## Mg2Au6Zn [P42/mnm]
ML-r²SCAN results
enthalpy of formation: -0.37 eV per atom

## rhombohedral BaGa2Sb2O7 [R32]
ML-r2SCAN+rVV10 results
shear modulus: 21.0 GPa

## amorphous tin indium zinc oxide (In/(Sn+In+Zn) = 0.27, Zn/(Sn+In+Zn) = 0.1)
ML-r2SCAN+rVV10 results
remark: a learned potential made the glass
mass density: 6.61 g/cm3

## tetragonal YFe2GeSi [I4mm]
ML-r²SCAN results
plasma frequency ωp: 3.95 eV

## triclinic CaGeO3 (calcium metagermanate) [P-1], iron at the calcium position
ML-HSE results
remark: further charges may be stable
(1+/0) defect level above the top of the valence band: 2.75 eV

## P4/nmm SnO(001) on R-3m Ba3P2O8(0001)
ML-r2SCAN+rVV10 results
remark: this method failed a lab check
ideal work of separation: 0.24 J m⁻²

## Ba2MnMoO6 [P21/c], (201) surface, from the bulk band edges
ML-HSE results
VBM depth below vacuum: 5.17 eV

## Ba2Ga14Sn13Pd7Rh [Amm2], (111) surface
ML-r²SCAN results
E_vac − EF: 3.94 eV

## C6O3N6 [P21/c]
ML-r2SCAN+rVV10 results
effective mass (holes): 7.7 m_e

## a-Ta0.66Ti0.34O2.33
ML-r2SCAN with HSE06's shift results
remark: a learned potential made the glass; this method failed a lab check
predicted Tauc gap energy ET: 4.33 eV

## CaZrO3/Na0.5Ag0.5NbO3 on SrSnO3(001)
an ML model of a dielectric-dependent hybrid with spin–orbit coupling results
remark: this method failed a lab check
valence band offset (CaZrO3 relative to Na0.5Ag0.5NbO3): -1.10 eV

## Rh with Pb in solid solution (700 K)
ML-r²SCAN results
GB segregation free energy: -0.87 eV